Surrogate-model predictions

Q: What does ML-estimated DFT (r2SCAN) give for diffusion of interstitial Sr in ordered ferroelectric HfZrO4 (q = +2)?
A: The migration barrier is 2.05 eV.

Q: What does surrogate DFT (r2SCAN) give for diffusion of interstitial Fe in α-quartz GeO2 (q = +1)?
A: The migration barrier is 0.22 eV.

Task: estimate the surrogate DFT (r2SCAN) result for Si-vacancy-assisted migration of Si-site F in 4H-SiC (q = -1).
Answer: migration barrier 6.09 eV

Task: estimate the estimated DFT (r2SCAN) result for diffusion of interstitial Be in MgO (q = 0).
Answer: migration barrier 1.72 eV

Q: What does ML-estimated DFT (r2SCAN) give for diffusion of interstitial Sc in orthorhombic YF3 (q = +3)?
A: The migration barrier is 2 eV.

Q: What does ML-predicted DFT (r2SCAN) give for diffusion of interstitial Ni in ordered zinc-blende SiGe (q = 0)?
A: The migration barrier is 0.47 eV.

Q: What does estimated DFT (r2SCAN) give for Ta migration by the interstitial mechanism in Si2N2O (Cmc21) (orthorhombic, charge +3)?
A: The migration barrier is 1.22 eV.

Task: estimate the ML-estimated DFT (r2SCAN) result for diffusion of interstitial Be in hexagonal BN (q = 0).
Answer: migration barrier 0.33 eV

Q: What does estimated DFT (r2SCAN) give for Ti migration by the vacancy mechanism in GaSb (F-43m) (zinc-blende, on Ga's site, paired with a vacancy of Ga, charge +1)?
A: The migration barrier is 1.75 eV.

Task: estimate the ML-predicted hybrid DFT (HSE06) result for W migration by the vacancy mechanism in GaN (P63mc) (wurtzite, on Ga's site, paired with a vacancy of Ga, charge 0).
Answer: migration barrier 2.83 eV

Task: estimate the ML-predicted hybrid DFT (HSE06) result for diffusion of interstitial N in CdTe (q = 0).
Answer: migration barrier 0.93 eV

Q: What does estimated hybrid DFT (HSE06) give for diffusion of interstitial Mo in corundum Al2O3 (q = 0)?
A: The migration barrier is 2.64 eV.

Task: estimate the ML-DFT (r2SCAN) result for diffusion of interstitial Co in zinc-blende ZnS (q = +2).
Answer: migration barrier 0.5 eV

Task: estimate the ML-predicted DFT (r2SCAN) result for diffusion of interstitial Pd in ZnSe (q = +1).
Answer: migration barrier 0.23 eV

Q: What does ML-predicted DFT (r2SCAN) give for Co-vacancy-assisted migration of Co-site Be in hcp Co?
A: The migration barrier is 0.67 eV.

Q: What does ML-hybrid DFT (HSE06) give for Au migration by the interstitial mechanism in Cu2O (Pn-3m) (cuprite, charge +1)?
A: The migration barrier is 0.48 eV.

Q: What does ML-DFT (r2SCAN) give for Zr-vacancy-assisted migration of Zr-site Sc in tetragonal ZrO2 (q = -5)?
A: The migration barrier is 3.02 eV.

Q: What does ML-estimated DFT (r2SCAN) give for Ru-vacancy-assisted migration of Ru-site P in Ru?
A: The migration barrier is 1.77 eV.

Q: What does estimated DFT (r2SCAN) give for Cu-vacancy-assisted migration of Cu-site Zn in Cu?
A: The migration barrier is 0.84 eV.

Q: What does ML-predicted DFT (r2SCAN) give for Hf migration by the vacancy mechanism in GaP (F-43m) (zinc-blende, on Ga's site, paired with a vacancy of Ga, charge -2)?
A: The migration barrier is 2.21 eV.

Q: What does surrogate DFT (r2SCAN) give for Ge migration by the vacancy mechanism in BAs (F-43m) (zinc-blende, on B's site, paired with a vacancy of B, charge +2)?
A: The migration barrier is 4.22 eV.

Task: estimate the estimated DFT (r2SCAN) result for Ni-vacancy-assisted migration of Ni-site O in fluorite-type NiSi2.
Answer: migration barrier 3.02 eV

Task: estimate the ML-estimated hybrid DFT (HSE06) result for diffusion of interstitial Nb in ordered zinc-blende InGaAs2 (q = +2).
Answer: migration barrier 1.34 eV

Task: estimate the ML-predicted DFT (r2SCAN) result for diffusion of interstitial vanadium in InP (q = +1).
Answer: migration barrier 1.01 eV